Output of a DFT surrogate.

crystal; symmetry; functional; total (electronic + ionic) dielectric constant
cesium magnesium fluoride (CsMgF₃); P4/mbm, tetragonal; ML-r2SCAN meta-GGA; 7.2
CaYNbVO6; Pc; ML-r2SCAN+U and HSE06; 21.5
Zn₂CdBe₂Se₅; I4̄m2, tetragonal; ML-r2SCAN meta-GGA; 9.1
copper pyrophosphate (Cu₂P₂O₇); C2/m, monoclinic; ML-r2SCAN0; 7.9
CaZn2Ge3O9; C2/c; ML-r2SCAN meta-GGA; 9.8
Ni₄Sc₉Sr₃O₂₄; C2/c, monoclinic; ML-r2SCAN+U and HSE06; 18.0
BaBi2B2O7; R32; ML-r2SCAN meta-GGA; 18.6
CaAlC5O2N7; P1; ML-r2SCAN meta-GGA; 5.28
Sc₃BiO₆; P2₁, monoclinic; ML-r2SCAN and r2SCAN+rVV10; 25.1
Sr₂FeO₃; P3̄m1, trigonal; ML-PBE0; 18.0
Co₄Rb₁₀O₉; P1, triclinic; ML-r2SCAN+U, with HSE06's ε∞; 10.0
NbLaF₁₀; P1̄, triclinic; ML-r2SCAN and r2SCAN+rVV10; 8.7
Ti₃InLiO₈; P3m1, trigonal; ML-r2SCAN+U; 29.6
CaSnSe3; Pnma; ML-r2SCAN meta-GGA; 21.5
VTaCu₂O₆; P1̄, triclinic; ML-r2SCAN+U and HSE06; 22.7
AlAgSi₂As₄; C2, monoclinic; ML-r2SCAN and PBEsol+U; 14.1
MgMn2SnO6; R3; ML-r2SCAN+U and HSE06; 14.1
C₆H₁₄N₄S₂; P1̄, triclinic; ML-r2SCAN meta-GGA; 4.10
BeB₄S₇; Cc, monoclinic; ML-r2SCAN, with HSE06's ε∞; 7.6
ZrSc₂O₅; Pnma, orthorhombic; ML-PBEsol+U; 36.6
NiGa₂P₄O₁₄; Cmm2, orthorhombic; ML-r2SCAN meta-GGA; 6.48
KO3; P213; ML-r2SCAN and HSE06; 4.94
WSr₃N₄; Pmn2₁, orthorhombic; ML-r2SCAN meta-GGA; 10.2
Be2Ga2Mo4O11; Ia-3; ML-r2SCAN meta-GGA; 11.0